Surrogate-model predictions

- θ-Al2O3 (C2/m), Nb on the Al site paired with a Na_i interstitial: ML-HSE06 energy lowering upon pairing, Nb_Al(0) + Na_i(-1) → Nb_Al–Na_i(-1) 1.29 eV
- α-quartz SiO2, S_O substitution next to an extra, interstitial N atom: ML-HSE06 complex binding energy with E_F at the valence band's top 0.36 eV
- HfO2 (Pca21), single Lu atom replacing Hf next to the Re-on-Hf substitution: ML-HSE06 binding energy (positive if they attract) (Lu_Hf(-1) + Re_Hf(-4) → Lu_Hf–Re_Hf(-5)) -0.43 eV
- wurtzite GaN, Ag_Ga-Zn_Ga pair: estimated HSE06 Fermi-level-dependent binding energy at the valence band's top 0.49 eV
- silicon, extra, interstitial lithium atom paired with interstitial lithium: ML-HSE06 binding energy when E_F lies at the valence band's top -0.39 eV
- monoclinic ZrO2 (P21/c), Ge_Zr-Li_i pair: ML-estimated HSE06 energy lowering upon pairing, Ge_Zr(0) + Li_i(+1) → Ge_Zr–Li_i(+1) 0.54 eV
- 3C-SiC, nearest-neighbor pair of a Cu_i interstitial and P replacing a Si atom: ML-HSE06 binding energy of the neutral pair 0.77 eV
- β-Ga2O3, substitutional Mo on the Ga site directly beside one O atom in place of a host Ga atom: surrogate HSE06 equilibrium binding energy at mid-gap 0.62 eV